* Al4HfSe2O6 (space group R3m): ML-r2SCAN+rVV10 predicted energy band gap 2.4 eV
* Pd8Mg (space group I4/mmm), (301) surface: ML-r2SCAN surface energy γ 1.5 J m-2
* Rb6HgSe4 (space group P63mc), (0001) surface, from the bulk band edges: ML-r2SCAN+rVV10 ionisation energy 2.9 eV
* barium aluminum niobium oxide (Ba₂AlNbO₆) (space group Fm-3m), at 300 K: ML-r2SCAN lattice thermal conductivity without isotope scattering 9 W/m-K
* Be(0001) deposited on TaN(10−11) (ε-TaN type): ML-r2SCAN+rVV10 (remark: this method failed a lab check) work of separation 2.9 J m-2
* Sc₂Au₂Sn intermetallic (space group P4/mbm), (201) surface plane: ML-r2SCAN+rVV10 work function φ 4.0 eV
* rubidium thallium tungsten oxide (RbTl₃W₂O₈) (space group P-4): ML-r2SCAN me* 1.3 m0
* PtCoO₂/CdZnTe₂(110) stack: ML-r2SCAN with HSE06 band edges (remark: this method failed a lab check) n-type barrier height 0.9 eV